Estimated by a model fitted to DFT

Crystal, Symmetry, Case, Theory, Result
polar orthorhombic HfO2, -, complex of silver substituting for hafnium and tungsten on the hafnium site, estimated HSE06, binding energy (attraction positive) for Ag_Hf(-1) + W_Hf(+2) → Ag_Hf–W_Hf(+1) 0.73 eV
3C-SiC, F-43m, 1NN complex of Al occupying one C site with Ge occupying one Si site, ML-HSE06, energy released by the reaction Al_C(0) + Ge_Si(0) → Al_C–Ge_Si(0) 0.13 eV
wurtzite BeO, -, interstitial H atom directly beside the S-on-O substitution, estimated HSE06, binding energy (positive if they attract) (between neutral defects) 0.27 eV
wurtzite GaN, -, As substituting for Ga and the Ni interstitial on neighbouring sites, surrogate HSE06, binding energy with pair and constituents neutral 0.71 eV
sapphire (Al2O3), -, Cu_i-O_i complex, surrogate HSE06, binding energy of the complex formed via Cu_i(+1) + O_i(-2) → Cu_i–O_i(-1) 1.38 eV
monoclinic Ga2O3, -, nearest-neighbour pair of S on the O sublattice and Re on the Ga sublattice, ML-predicted HSE06, binding energy evaluated at mid-gap -0.17 eV
"hafnon, HfSiO4", -, complex of a vacant oxygen site and a V_Si vacancy, ML-predicted HSE06, complex binding energy for total charge -4 0.67 eV
"Hf0.5Zr0.5O2 in hafnia's polar orthorhombic form, with Hf and Zr in alternate (001) planes", -, Mg on Zr's site next to S on O's site, ML-predicted HSE06, binding energy of the complex formed via Mg_Zr(-2) + S_O(+2) → Mg_Zr–S_O(0) 1.65 eV
fluorite CaF2, -, P_F-Sr_Ca complex, ML-predicted HSE06, energy released by the reaction P_F(+4) + Sr_Ca(0) → P_F–Sr_Ca(+4) 0.45 eV
diamond cubic Si, -, Ag_Si-As_Si complex, estimated HSE06, binding energy (positive if they attract) (Ag_Si(-2) + As_Si(+1) → Ag_Si–As_Si(-1)) 1.35 eV
w-AlN, -, Li atom at an interstitial site beside Ag replacing an Al atom, ML-estimated HSE06, complex binding energy with E_F at the conduction band's bottom 1.53 eV
cubic In2O3, -, Mo_In substitutional defect in the first coordination shell of one Te atom in place of a host O atom, surrogate HSE06, binding energy of the +5 complex -1.37 eV
quartz-type GeO2, -, Mg_Ge-Ta_Ge pair, ML-estimated HSE06, binding energy (positive if they attract) (Fermi level at the conduction band's bottom) 1.46 eV
zinc-blende GaAs, F-43m, C interstitial paired with an extra Na atom between lattice sites at nearest-neighbour distance, surrogate HSE06, charge-conserving binding energy for C_i(-1) + Na_i(+1) → C_i–Na_i(0) 0.74 eV
wurtzite ZnO, -, Ca occupying one Zn site adjacent to Ge at a site normally held by Zn, ML-HSE06, binding energy (attraction positive) for Ca_Zn(0) + Ge_Zn(+1) → Ca_Zn–Ge_Zn(+1) 0.1 eV
rock-salt MgO, -, nearest-neighbour pair of As on the Mg sublattice and Sc on the Mg sublattice, ML-predicted HSE06, binding energy (positive if they attract) (As_Mg(-1) + Sc_Mg(+1) → As_Mg–Sc_Mg(0)) 0.81 eV
cubic Sc2O3, Ia-3, N interstitial and the Zn-on-Sc substitution side by side, estimated HSE06, reaction energy gain for Zn_Sc(-1) + N_i(+2) → Zn_Sc–N_i(+1) 1.6 eV
"In0.5Ga0.5As, with In and Ga in alternate (001) planes (the real alloy is mostly random)", -, Ge on the Ga sublattice in the first coordination shell of substitutional C on the As site, ML-HSE06, reaction energy gain for C_As(-1) + Ge_Ga(+1) → C_As–Ge_Ga(0) 0.37 eV
zinc-blende GaP, F-43m, arsenic on the phosphorus site paired with scandium in place of one gallium atom, estimated HSE06, energy released by the reaction As_P(0) + Sc_Ga(0) → As_P–Sc_Ga(0) 0.01 eV
"SiGe, ordered as zinc blende (the real alloy is random)", -, nearest-neighbour configuration of the N_Ge substitutional defect and a single Sb atom replacing Si, ML-HSE06, binding energy (positive if they attract) (between neutral defects) 1.61 eV
α-quartz SiO2, -, Na on the Si site paired with interstitial O, ML-HSE06, pair binding energy (Na_Si(+1) + O_i(0) → Na_Si–O_i(+1)) 3.09 eV
zinc-blende ZnSe, F-43m, Li_i defect as a nearest neighbour of the Mo-on-Zn substitution, ML-HSE06, reaction energy gain for Mo_Zn(+1) + Li_i(+1) → Mo_Zn–Li_i(+2) -0.25 eV
anatase TiO2, I41/amd, Cr_i interstitial paired with a Ni atom at an interstitial site, surrogate HSE06, binding energy for E_F pinned at mid-gap -0.5 eV
diamond, -, sulfur in place of one carbon atom paired with a copper atom at an interstitial site, ML-estimated HSE06, binding energy of the neutral pair 2.43 eV
hexagonal La2O3, P-3m1, nearest-neighbor pair of the lanthanum vacancy and a C_La substitution, ML-predicted HSE06, neutral complex dissociation energy 4.49 eV
zinc-blende AlAs, -, Nb_Al substitutional defect and Co at an interstitial site on neighbouring sites, surrogate HSE06, binding energy at E_F = the conduction band's bottom 0.8 eV
zinc-blende CdTe, F-43m, single Nb atom replacing Cd immediately neighbouring N on the Te sublattice, ML-predicted HSE06, stabilization energy of the pair in N_Te(-1) + Nb_Cd(+1) → N_Te–Nb_Cd(0) 0.56 eV
diamond-cubic Ge, -, Sb substituting for Ge with the N_i defect as its nearest neighbour, surrogate HSE06, binding energy (positive if they attract) (Sb_Ge(+1) + N_i(+1) → Sb_Ge–N_i(+2)) -0.05 eV
h-BN, P63/mmc, Zn_B-O_i complex, ML-predicted HSE06, reaction energy gain for Zn_B(-1) + O_i(0) → Zn_B–O_i(-1) 0.59 eV
monoclinic ZrO2, P21/c, nearest-neighbour configuration of substitutional W on the Zr site and Hf occupying one Zr site, ML-estimated HSE06, charge-conserving binding energy for Hf_Zr(0) + W_Zr(+2) → Hf_Zr–W_Zr(+2) 0.05 eV
InGaZnO4, P2/m, "1NN complex of Zr substituting for In with a single Sc atom replacing Ga, an ordered alloy", surrogate HSE06, energy gain upon Sc_Ga(0) + Zr_In(+1) → Sc_Ga–Zr_In(+1) 0.11 eV